Rough figures, taken from calculations and perturbed at random.

What does approximate hybrid DFT (HSE06) give for the binding energy of the complex for neutral pair from neutral constituents (positive = bound) of a substitutional Te dopant paired with a Cl interstitial defect in diamond cubic Si (Fd3̄m)? 1.31 eV.
If you need the binding energy of the complex for neutral pair from neutral constituents (positive = bound) for an Al dopant on a Hf site paired with a Sc dopant on a Hf site in Hf1 O2 (Pca2₁) (remark: the host may rearrange around Al_Hf–Sc_Hf(0)), approximate hybrid DFT (HSE06) gives about 1.2 eV.
For reference, the approximate DFT (r2SCAN) most negative segregation energy for Al solute in Ir at 550 K is about -0.59 eV.
Approximate hybrid DFT (HSE06) | Ge on Ga's site next to N on O's site in β-Ga2O3 (C2/m) (remark: the host may rearrange around Ge_Ga–N_O(+3)) | metastable (3+/4+) charge transition level above the VBM | about -0.1 eV
